Surrogate-model predictions

At the surrogate r2SCAN level, Fe_i diffusion in ZnO (zinc monoxide) (3+ charge state) shows a migration barrier of 0.86 eV.
According to estimated r2SCAN, vacancy-mediated niobium diffusion on the carbon sublattice in 4H-carborundum (neutral charge state) has a migration barrier of 5.13 eV.
At the surrogate HSE06 level, Ta_i diffusion in monoclinic zirconium(IV) oxide (4+ charge state) shows a migration barrier of 2.26 eV.
According to ML-predicted r2SCAN, F_i diffusion in bixbyite scandium sesquioxide (1+ charge state) has a migration barrier of 2.22 eV.
According to surrogate r2SCAN, Fe_i diffusion in GaAs (gallium monoarsenide) (2+ charge state) has a migration barrier of 0.56 eV.
According to surrogate r2SCAN, Re_i diffusion in cuprite red copper oxide (2+ charge state) has a migration barrier of 1.23 eV.
According to ML-predicted r2SCAN, Ba_i diffusion in zircon-type ZrSiO4 (2+ charge state) has a migration barrier of 0.48 eV.
At the ML-estimated r2SCAN level, B_i diffusion in rutile germanium(IV) oxide (1+ charge state) shows a migration barrier of 1.24 eV.
At the ML-estimated r2SCAN level, As_i diffusion in ordered ferroelectric Hf0.5Zr0.5O2 (3+ charge state) shows a migration barrier of 1.94 eV.
According to estimated HSE06, Zr_i diffusion in AlAs (aluminium arsenide) (2+ charge state) has a migration barrier of 1.91 eV.
At the surrogate r2SCAN level, vacancy-mediated oxygen diffusion on the tellurium sublattice in ZnTe (zinc telluride) (neutral charge state) shows a migration barrier of 2.1 eV.
According to ML-r2SCAN, Ga_i diffusion in bixbyite yttrium sesquioxide (1- charge state) has a migration barrier of 1.03 eV.